ML estimates for possibly hypothetical materials.

Calculations on a scandium trialuminide (111) [Pm$\bar{3}$m]/Mg$_{3}$NF$_{3}$ (100) [Pm$\bar{3}$m] junction with ML-r²SCAN+rVV10 (remark: this method failed a lab check) yield a separation work of 0.90 J m-2.

Calculations on a MgAu (100) [Pm$\bar{3}$m]/tetrairon nitride (111) [Pm$\bar{3}$m] junction with ML-r²SCAN+rVV10 (remark: this method failed a lab check) yield a separation work of 3.11 J m-2.

Calculations on a titanium trialuminide (112) [I4/mmm]/iron platinum (001) [P4/mmm] junction with ML-r²SCAN+rVV10 (remark: this method failed a lab check) yield a separation work of 4.66 J m-2.

With ML-r²SCAN+rVV10, we obtain for a Gd$_{3}$NbO$_{7}$ (100) [Cmcm]/Sr$_{2}$In$_{2}$O$_{5}$ (100) [Ima2] junction (remark: this method failed a lab check) a separation work of 2.50 J m-2.

Calculations on a tantalum hemicarbide (0001) [P$\bar{3}$m1]/yttrium disilicide (001) [I4$_{1}$/amd] junction with ML-r²SCAN+rVV10 (remark: this method failed a lab check) yield a separation work of 4.19 J m-2.

Calculations on a TaNi$_{3}$ (010) [Pmmn]/calcium oxide (100) [Fm$\bar{3}$m] junction with ML-r²SCAN+rVV10 (remark: this method failed a lab check) yield a separation work of 1.66 J m-2.

Calculations on an yttrium niobate (010) [C2/c]/Ag$_{2}$BaGeS$_{4}$ (001) [I$\bar{4}$2m] junction with ML-r²SCAN+rVV10 (remark: this method failed a lab check) yield a separation work of 0.53 J m-2.

With ML-r²SCAN+rVV10, we obtain for a molybdenum dioxide (010) [P2$_{1}$/c]/Nb$_{3}$Al$_{2}$C (100) [P4$_{1}$32] junction (remark: this method failed a lab check) a separation work of 2.82 J m-2.

With ML-r²SCAN+rVV10, we obtain for P4/nmm ThOSe(001) on R-3c CaCO3(10-14) (remark: this method failed a lab check) a separation work of 0.55 J m-2.

Calculations on a trinickel boride (011) [Pnma]/lanthanum aluminate (100) [Pm$\bar{3}$m] junction, coincidence cell 3 with ML-r²SCAN+rVV10 (remark: this method failed a lab check) yield a separation work of 2.08 J m-2.

With ML-r²SCAN+rVV10, we obtain for Fd-3m CoCr2O4(100) on Pmc21 AlGaN2(010) [wurtzite (10-10)] (remark: this method failed a lab check) a separation work of 2.51 J m-2.

With ML-r²SCAN+rVV10, we obtain for a bismuth indate (110) [Pna2$_{1}$]/GaO$_{2}$H (100) [Pnma] junction (remark: this method failed a lab check) a separation work of 0.89 J m-2.

With ML-r²SCAN+rVV10, we obtain for a CaCd$_{2}$As$_{2}$ (0001) [P$\bar{3}$m1]/titanium digermanide (010) [Fddd] junction (remark: this method failed a lab check) a separation work of 1.10 J m-2.

Calculations on a ditantalum nitride (0001) [P$\bar{3}$1m]/germanium dioxide (01$\bar{1}$1) [P3$_{1}$21] junction, coincidence cell 3 with ML-r²SCAN+rVV10 (remark: this method failed a lab check) yield a separation work of 3.86 J m-2.

With ML-r²SCAN+rVV10, we obtain for a strontium fluoride (110) [Fm$\bar{3}$m]/platinum manganese (110) [P4/mmm] junction (remark: this method failed a lab check) a separation work of 0.95 J m-2.

Calculations on a tin tungstate (010) [Pnna]/chromia (0001) [R$\bar{3}$c] junction with ML-r²SCAN+rVV10 (remark: this method failed a lab check) yield a separation work of 1.21 J m-2.

With ML-r²SCAN+rVV10, we obtain for a chromium monoboride (010) [Cmcm]/IGZO (11$\bar{2}$0) [R3m] junction (remark: this method failed a lab check) a separation work of 2.38 J m-2.

Calculations on a ruthenium ditelluride (111) [Pa$\bar{3}$]/yttrium phosphate (100) [I4$_{1}$/amd] junction with ML-r²SCAN+rVV10 (remark: this method failed a lab check) yield a separation work of 0.58 J m-2.

With ML-r²SCAN+rVV10, we obtain for P63/mmc Ru(10-10) on F-43m TiNiSn(110) (remark: this method failed a lab check) a separation work of 4.46 J m-2.

With ML-r²SCAN+rVV10, we obtain for Pm-3n V3Si(100) on P63/mmc Ru(10-11), fit 4 (remark: this method failed a lab check) a separation work of 5.74 J m-2.

Calculations on a niobium dioxide (100) [I4$_{1}$/a]/copper(I) sulfide (100) [P4$_{3}$2$_{1}$2] junction with ML-r²SCAN+rVV10 (remark: this method failed a lab check) yield a separation work of 0.77 J m-2.

Calculations on a Ru$_{2}$Si (001) [Pnma]/pentatitanium trisilicide (10$\bar{1}$0) [P6$_{3}$/mcm] junction with ML-r²SCAN+rVV10 (remark: this method failed a lab check) yield a separation work of 5.01 J m-2.

With ML-r²SCAN+rVV10, we obtain for a thorium (100) [Fm$\bar{3}$m]/YbIn (110) [Pm$\bar{3}$m] junction (remark: this method failed a lab check) a separation work of 1.99 J m-2.

With ML-r²SCAN+rVV10, we obtain for Fm-3m RbI(100) on P63mc ZnO(11-20) (remark: this method failed a lab check) a separation work of 0.49 J m-2.